Machine-learning estimates, not calculations

Within ML-HSE, Fe_In–K_i in bixbyite In2O3 (remark: shallow levels aren't counted) is found to have a transition level above valence band (+1/0) of 1.97 eV.
Within ML-predicted HSE, Cl_Si–In_Si in Si (remark: shallow levels aren't counted) is found to have a transition level above valence band (+2/+1) of 0.59 eV.